{"formula": "As₅H₆ClN₃O₂", "sg": "P-1, #2", "xc": "ML-r2SCAN+rVV10", "mean acoustic wave velocity [km s⁻¹]": 1.8}
{"formula": "NdTaMn₂Pd₅Au", "sg": "Pnma, #62", "xc": "ML-DFT (r2SCAN)", "mean acoustic wave velocity [km s⁻¹]": 2.4}
{"formula": "Ba₅GeP₂", "sg": "Pnma, #62", "xc": "ML-r2SCAN+rVV10", "mean acoustic wave velocity [km s⁻¹]": 2.0}
{"formula": "YVAs", "sg": "Pnma, #62", "xc": "ML-DFT (r2SCAN)", "mean acoustic wave velocity [km s⁻¹]": 3.8}
{"formula": "Ti₃Mn₂Y", "sg": "P4/mmm, #123", "xc": "ML-DFT (r2SCAN)", "mean acoustic wave velocity [km s⁻¹]": 3.1}
{"formula": "La₄RhGa₃", "sg": "Pmm2, #25", "xc": "ML-DFT (r2SCAN)", "mean acoustic wave velocity [km s⁻¹]": 1.7}
{"formula": "Zn₅Cr₃Sn₁₂O₂₃", "sg": "P4, #75", "xc": "ML-r2SCAN+U", "mean acoustic wave velocity [km s⁻¹]": 2.6}
{"formula": "Cr4ZnInC2", "sg": "P-6m2", "xc": "ML-DFT (r2SCAN)", "mean acoustic wave velocity [km s⁻¹]": 4.0}
{"formula": "SrPd4As2", "sg": "P42/mnm", "xc": "ML-DFT (r2SCAN)", "mean acoustic wave velocity [km s⁻¹]": 2.4}
{"formula": "Ac₂InGaO₆", "sg": "P2₁/c, #14", "xc": "ML-DFT (r2SCAN)", "mean acoustic wave velocity [km s⁻¹]": 3.2}
{"formula": "La₂Bi₂O₇", "sg": "Fd-3m, #227", "xc": "ML-DFT (r2SCAN)", "mean acoustic wave velocity [km s⁻¹]": 2.9}
{"formula": "Li₅ScSe₄", "sg": "C2/m, #12", "xc": "ML-DFT (r2SCAN)", "mean acoustic wave velocity [km s⁻¹]": 3.0}
{"formula": "Zr₁₂B₅PbAu₆", "sg": "R3c, #161", "xc": "ML-DFT (r2SCAN)", "mean acoustic wave velocity [km s⁻¹]": 2.6}
{"formula": "Pt₉SnIn₂", "sg": "P4/mmm, #123", "xc": "ML-DFT (r2SCAN)", "mean acoustic wave velocity [km s⁻¹]": 2.2}
{"formula": "AgInSe₂ (silver indium selenide)", "sg": "I-42m, #121", "xc": "ML-r2SCAN+rVV10", "mean acoustic wave velocity [km s⁻¹]": 1.6}
{"formula": "Ba2Sc2Si2O", "sg": "I4/mmm", "xc": "ML-r2SCAN+rVV10", "mean acoustic wave velocity [km s⁻¹]": 3.1}
{"formula": "Hf₉Zr₆Ni₃Pt₃N₁₁", "sg": "P-62m, #189", "xc": "ML-DFT (r2SCAN)", "mean acoustic wave velocity [km s⁻¹]": 3.5}
{"formula": "Sr₂AlPd₃As₄", "sg": "P-4m2, #115", "xc": "ML-DFT (r2SCAN)", "mean acoustic wave velocity [km s⁻¹]": 2.4}
{"formula": "Rb₃Y₂Br₉", "sg": "R-3c, #167", "xc": "ML-r2SCAN+rVV10", "mean acoustic wave velocity [km s⁻¹]": 1.5}
{"formula": "Sr5BaPd2", "sg": "Immm", "xc": "ML-DFT (r2SCAN)", "mean acoustic wave velocity [km s⁻¹]": 1.7}
{"formula": "ScZr₂Cu", "sg": "P4/mmm, #123", "xc": "ML-DFT (r2SCAN)", "mean acoustic wave velocity [km s⁻¹]": 3.0}
{"formula": "CaCoGe", "sg": "P6₃mc, #186", "xc": "ML-DFT (r2SCAN)", "mean acoustic wave velocity [km s⁻¹]": 3.0}
{"formula": "TiAl₂InSiPd₁₄", "sg": "P4/mmm, #123", "xc": "ML-DFT (r2SCAN)", "mean acoustic wave velocity [km s⁻¹]": 2.8}
{"formula": "Sr₃Y₅Mg₂Ni₁₀", "sg": "P-4m2, #115", "xc": "ML-DFT (r2SCAN)", "mean acoustic wave velocity [km s⁻¹]": 2.4}
{"formula": "TaPd₆Mg", "sg": "P4/mmm, #123", "xc": "ML-DFT (r2SCAN)", "mean acoustic wave velocity [km s⁻¹]": 2.9}
{"formula": "Ba8La4SbPt18", "sg": "P4/mmm", "xc": "ML-DFT (r2SCAN)", "mean acoustic wave velocity [km s⁻¹]": 1.8}
{"formula": "LuHo₇O₁₂", "sg": "I2₁2₁2₁, #24", "xc": "ML-DFT (r2SCAN)", "mean acoustic wave velocity [km s⁻¹]": 3.2}
{"formula": "Sr₇Zn₃Si₆Ge₃Ir₄", "sg": "Pmmm, #47", "xc": "ML-DFT (r2SCAN)", "mean acoustic wave velocity [km s⁻¹]": 2.9}
{"formula": "Pd6GeSb2", "sg": "P-62m", "xc": "ML-DFT (r2SCAN)", "mean acoustic wave velocity [km s⁻¹]": 1.8}
{"formula": "ZrGaPdAl", "sg": "I-4m2", "xc": "ML-DFT (r2SCAN)", "mean acoustic wave velocity [km s⁻¹]": 3.0}
{"formula": "Ti₃AuZn₂", "sg": "P4/mmm, #123", "xc": "ML-DFT (r2SCAN)", "mean acoustic wave velocity [km s⁻¹]": 3.1}
{"formula": "C₁₄F₃₂N₆", "sg": "P-1, #2", "xc": "ML-r2SCAN+rVV10", "mean acoustic wave velocity [km s⁻¹]": 1.8}